formula, space group, case, theory, remark, result
trigonal Ba3SrP2N6(0001) slab, #164, from the bulk band edges, ML-HSE, -, ionisation energy 1.89 eV
monoclinic LaPt3Au9, #12, "interchange of one La atom and one Au atom, charge: 0", ML-r²SCAN, -, energy cost of swapping two nearby atoms 2.25 eV
amorphous Ta2O5-Ga2O3-SnO2 (molar ratio 35.2:24.8:40), -, -, ML-r²SCAN, a learned potential made the glass, static relative permittivity 14.5
trigonal GeSbTe2I, #150, -, ML-r2SCAN+rVV10, -, predicted energy gap 0.81 eV
tetragonal AgAlGeS4, #82, S-site vacancy, ML-r2SCAN with HSE06 band edges, further charges may be stable, charge-state transition level (0/-) referenced to the VBM 2.29 eV
monoclinic NaTl2I3F6, #15, -, ML-r²SCAN, -, electron band mass 0.94 mₑ
rhombohedral LiNO3 (lithium nitrate), #160, -, ML-r²SCAN, -, high-frequency dielectric constant ε_∞ 2.37
monoclinic MgSO4 (anhydrous magnesium sulfate), #13, O-site vacancy, ML-HSE, further charges may be stable, charge-state transition level (+/0) referenced to the VBM 1.56 eV
triclinic C13H8Br2INO, #2, -, an ML model of an optimally tuned hybrid with spin-orbit coupling, -, predicted energy gap 4.52 eV
amorphous SiO2-SrO-Na2O (molar ratio 63:28.3:8.7), -, -, ML-r2SCAN+rVV10, a learned potential made the glass, formation energy -3.03 eV atom⁻¹
monoclinic Sc8C5(131) slab, #12, -, ML-r²SCAN, -, work function Φ 3.25 eV
triclinic Nd7Pt5, #1, -, ML-r²SCAN, -, plasma frequency 1.92 eV